Estimated by a model fitted to DFT

film of Zn₃Mo₂O₉ (101) on SrSiO₃ (101̄) / ML-predicted r2SCAN+rVV10 / work of separation per unit area 0.85 J m⁻²
Fm-3m CaSe(100) on Cmc21 BaZnF4(010) / ML-predicted r2SCAN+rVV10 / work of separation per unit area 0.75 J m⁻²
Fm-3m TiN(100) on P63/mmc Hf2S(0001) / ML-predicted r2SCAN+rVV10 / work of separation per unit area 2.97 J m⁻²
film of Ta (110) on CaMg₂N₂ (101̄1) / ML-predicted r2SCAN+rVV10 (remark: this method failed a lab check: work of separation) / work of separation per unit area 1.53 J m⁻²
film of PtCoO₂ (112̄0) on ErSb (100) / ML-predicted r2SCAN+rVV10 / work of separation per unit area 2.37 J m⁻²
I41/amd Mo2N(001) on Ima2 Sr2In2O5(100) / ML-predicted r2SCAN+rVV10 (remark: this method failed a lab check: work of separation) / work of separation per unit area 2.33 J m⁻²
Fd-3m ZnGa2O4(100) on P4/nmm BiOF(001) / ML-predicted r2SCAN+rVV10 / work of separation per unit area 1.1 J m⁻²
film of cubic HfO₂ (110) on hexagonal GaN (112̄0) / ML-predicted r2SCAN+rVV10 / work of separation per unit area 1.52 J m⁻²
film of MgAu (110) on HfRu (110) / ML-predicted r2SCAN+rVV10 / work of separation per unit area 3.45 J m⁻²
Cmcm TiSi2(010) on Fd-3m MgSc2S4(100) / ML-predicted r2SCAN+rVV10 (remark: this method failed a lab check: work of separation) / work of separation per unit area 1.24 J m⁻²
film of ZnSe (100) on KF (100) / ML-predicted r2SCAN+rVV10 / work of separation per unit area 0.4 J m⁻²
film of AuZn (110) on Cu₂SiSe₃ (010) / ML-predicted r2SCAN+rVV10 (remark: this method failed a lab check: work of separation) / work of separation per unit area 1.06 J m⁻²
film of Rb₂Se₃ (010) on Cu₃NbS₄ (110) / ML-predicted r2SCAN+rVV10 / work of separation per unit area 0.68 J m⁻²
I-43d Y2C3(110) on I-42d MgGeAs2(110) / ML-predicted r2SCAN+rVV10 (remark: this method failed a lab check: work of separation) / work of separation per unit area 2.04 J m⁻²
Ni (111) on top of MgWO₄ (1̄11) (wolframite type) / ML-predicted r2SCAN+rVV10 (remark: this method failed a lab check: a work of adhesion's change between two substrates) / interface separation energy 1.1 J m⁻²
film of MoN (101̄0) on Sr₃As₄ (110) / ML-predicted r2SCAN+rVV10 (remark: this method failed a lab check: work of separation) / work of separation per unit area 1.46 J m⁻²
film of Li₂S (111) on HfGeO₄ (001) / ML-predicted r2SCAN+rVV10 / work of separation per unit area 0.58 J m⁻²
film of MgPd (100) on Ta₃B₂ (100) / ML-predicted r2SCAN+rVV10 / work of separation per unit area 4.56 J m⁻²
P63/mmc MnAs(10-10) on I4/mmm KAgO(101) / ML-predicted r2SCAN+rVV10 (remark: this method failed a lab check: work of separation) / work of separation per unit area 0.54 J m⁻²
film of Ti₃AlN (100) on KI (110) / ML-predicted r2SCAN+rVV10 (remark: this method failed a lab check: work of separation) / work of separation per unit area 0.45 J m⁻²
film of CaZn₂P₂ (0001) on KNdS₂ (0001) / ML-predicted r2SCAN+rVV10 / work of separation per unit area 0.41 J m⁻²
film of SrMg₂Sb₂ (0001) on CaO₂H₂ (0001) / ML-predicted r2SCAN+rVV10 / work of separation per unit area 0.58 J m⁻²
Fm-3m Cu(100) on F-43m CuCl(111)A / ML-predicted r2SCAN+rVV10 (remark: this method failed a lab check: work of separation) / work of separation per unit area 0.57 J m⁻²
film of W₅Si₃ (100) on BaS₃ (001) / ML-predicted r2SCAN+rVV10 (remark: this method failed a lab check: work of separation) / work of separation per unit area 1.94 J m⁻²
film of Ti₃B₄ (001) on TiRu (111) / ML-predicted r2SCAN+rVV10 / work of separation per unit area 4.09 J m⁻²
Pm-3m NiAl(110) on Imma BaPbO3(121) / ML-predicted r2SCAN+rVV10 (remark: this method failed a lab check: work of separation) / work of separation per unit area 3.16 J m⁻²
Re (0001) on top of Nb₂C (011̄2) (anti-CdI2 type) / ML-predicted r2SCAN+rVV10 (remark: this method has passed no lab check, and failed one on pairs that react) / interface separation energy 4.08 J m⁻²
film of Re (0001) on Ir₂Si (001) / ML-predicted r2SCAN+rVV10 / work of separation per unit area 4.38 J m⁻²
film of Ba₂TiO₄ (010) on 4H SiC (0001)B / ML-predicted r2SCAN+rVV10 / work of separation per unit area 1.86 J m⁻²
film of cubic CdSe (110) on NdAlO₃ (101̄4) / ML-predicted r2SCAN+rVV10 / work of separation per unit area 0.68 J m⁻²
film of YCu₅ (0001) on DyCl₃ (010) / ML-predicted r2SCAN+rVV10 (remark: this method failed a lab check: work of separation) / work of separation per unit area 0.88 J m⁻²
film of W₂C (010) on LuMg (110) / ML-predicted r2SCAN+rVV10 / work of separation per unit area 4.01 J m⁻²